ML-r2SCAN+rVV10 predicts that BaSi₃As₃At₃W₃ (space group P3) has an incompressibility of 41.0 GPa.
ML-r2SCAN with HSE06's shift gives amorphous BaO–Sc₂O₃ (88.3 mol% BaO, 11.7 mol% Sc₂O₃) (remark: a learned potential made the glass; this method failed a lab check) an estimated Tauc band gap of 3.87 eV.
ML-r2SCAN+rVV10 gives Cs₂USnTe₆Pd₃S (space group Fmmm) an incompressibility of 26.1 GPa.
ML-r2SCAN gives Na2SeS (space group P-6m2) a direction-averaged phonon thermal conductivity of the isotopically pure crystal at 300 K from the Boltzmann transport equation with r2SCAN of 1.67 W m⁻¹ K⁻¹.
ML-r2SCAN+rVV10 gives I4/mcm Nb5Si3(101) on Pnma ThS2(001), fit 2 (remark: this method failed a lab check) a work per unit area to separate the interface into two free surfaces of 2.02 J m-2.
ML-r2SCAN gives Ca₃La₂N₄ (space group C2/m) a static dielectric constant of 29.7.
ML-r2SCAN+rVV10 with HSE06 band edges gives Mg_Al in In₄Al₂S₉ (space group Cmc2₁) (remark: further charges may be stable) a transition level ε(−/0) measured from the VBM of 0.65 eV.
ML-r2SCAN+rVV10 gives amorphous Lu₂O₃–Al₂O₃ (89 mol% Lu₂O₃, 11 mol% Al₂O₃) (remark: a learned potential made the glass) a formation energy E_f of -3.65 eV per atom.
ML-r2SCAN gives Rb₂Cd₂(SO₄)₃ (210) (space group P2₁3) an ionization potential (IP) of 6.38 eV.
ML-r2SCAN gives W₂₃Rh₄₈Ge (space group Pm) a modulus of elasticity in shear of 144 GPa.
ML-r2SCAN+rVV10 gives Ca-terminated orthorhombic perovskite-structured CaZrO₃ (010) with a Ga (010) overlayer (remark: this method failed a lab check) a reversible work per unit area to separate the interface into two free surfaces of 1.01 J m-2.
ML-r2SCAN+U gives Ti2TaO2N3 (space group Cmcm) an electron band mass of 0.80 m_0.
ML-r2SCAN+U and HSE06 gives Ni3SnO5 (space group P-1) a static dielectric constant of 10.7.
ML-HSE06 gives Cu_Mg in trigonal Mg₃Sb₂ (remark: further charges may be stable) a transition level ε(−/0) measured from the VBM of 0.00 eV.
ML-r2SCAN+rVV10 gives ML ZrNCl on a Co (0001) electrode an unrelaxed separation energy per unit area of 0.34 J m-2.
ML-r2SCAN+D3 predicts that amorphous Si₇Sb₁₀Te₃₉Se₄₄ (at.%) (remark: a learned potential made the glass) has an energy of formation of -0.05 eV per atom.